| compound | functional | remark | ΔE_form [eV atom⁻¹] |
|---|---|---|---|
| amorphous As44S45Te11 | ML-r2SCAN+D3 | a learned potential made the glass | -0.02 |
| amorphous As16Sb12Se72 | ML-r2SCAN+D3 | a learned potential made the glass | -0.02 |
| amorphous Ge–Si–Se–S (37 at.% Ge, 30 at.% Si, 12 at.% Se and 21 at.% S) | ML-r2SCAN+D3 | a learned potential made the glass | -0.14 |
| amorphous Al51As42Y7 oxynitride with 40% N | ML-r2SCAN | a learned potential made the glass | -1.98 |
| amorphous Mg49Sb45Ti6 oxynitride with 25% N | ML-r2SCAN | a learned potential made the glass | -1.86 |
| amorphous Si98Sc2 oxynitride with 8% N | ML-r2SCAN | a learned potential made the glass | -2.74 |
| amorphous As18Ga14S63Se5 | ML-r2SCAN+D3 | a learned potential made the glass | -0.21 |
| amorphous Ge29Sb14Ga7S48Se2 | ML-r2SCAN+D3 | a learned potential made the glass | -0.23 |
| amorphous Sb–Te–Se (22 at.% Sb, 32 at.% Te and 46 at.% Se) | ML-r2SCAN+D3 | a learned potential made the glass | -0.04 |
| amorphous Ta-Sc-Si-Sr-O-N (cation ratio Ta:Sc:Si:Sr = 38:31:21:10, N/(N+O) = 0.23) | ML-r2SCAN | a learned potential made the glass | -2.72 |
| amorphous Ge–As–Se–S (30 at.% Ge, 21 at.% As, 18 at.% Se and 31 at.% S) | ML-r2SCAN+D3 | a learned potential made the glass | -0.12 |
| amorphous Ge–Si–Se–S (31 at.% Ge, 23 at.% Si, 35 at.% Se and 11 at.% S) | ML-r2SCAN+D3 | a learned potential made the glass | -0.15 |
| amorphous Sb30Si10Se60 | ML-r2SCAN+D3 | a learned potential made the glass | -0.25 |
| amorphous Ga–Si–As–Te (3 at.% Ga, 13 at.% Si, 12 at.% As and 72 at.% Te) | ML-r2SCAN+D3 | a learned potential made the glass | 0.05 |
| amorphous Si0.69Mg0.22Ta0.05La0.04Ox | ML-r2SCAN | a learned potential made the glass | -2.95 |
| amorphous Si–S (16 at.% Si and 84 at.% S) | ML-r2SCAN+D3 | a learned potential made the glass | -0.26 |
| amorphous As30Sb6S39Se25 | ML-r2SCAN+D3 | a learned potential made the glass | -0.05 |
| amorphous Ge–As–Se (38 at.% Ge, 12 at.% As and 50 at.% Se) | ML-r2SCAN+D3 | a learned potential made the glass | -0.11 |
| amorphous Se–S (13 at.% Se and 87 at.% S) | ML-r2SCAN+D3 | a learned potential made the glass | 0.01 |
| amorphous Sb26Se28Te46 | ML-r2SCAN+D3 | a learned potential made the glass | -0.03 |
| amorphous Si-Y-Sr-O-N (cation ratio Si:Y:Sr = 55:23:22, N/(N+O) = 0.2) | ML-r2SCAN | a learned potential made the glass | -2.84 |
| amorphous As45Si15Te40 | ML-r2SCAN+D3 | a learned potential made the glass | 0.08 |
| amorphous Ti0.61Si0.21Al0.18Ox | ML-r2SCAN | a learned potential made the glass | -2.94 |
| amorphous Si-Al-Y-O-N (cation ratio Si:Al:Y = 77:19:4, N/(N+O) = 0.4) | ML-r2SCAN | a learned potential made the glass | -2.15 |